Predictions of a model fitted to DFT for possibly hypothetical materials (not calculations)

Calculations on Sr2ZrGa2Ge2 (Immm) with ML-r2SCAN meta-GGA yield an ε_2 at 0.75 eV excluding the intraband (Drude) term of 15.0.
Calculations on Co2 Mn4 Ti3 (No. 139) with ML-r2SCAN meta-GGA yield an ε_2 at 0.75 eV excluding the intraband (Drude) term of 40.0.
With ML-r2SCAN meta-GGA, we obtain for Ag7 Al3 Y2 (No. 10) an ε_2 at 0.75 eV excluding the intraband (Drude) term of 49.7.
With ML-r2SCAN meta-GGA, we obtain for Cr1 Zn1 Zr2 (No. 123) an ε_2 at 0.75 eV excluding the intraband (Drude) term of 32.6.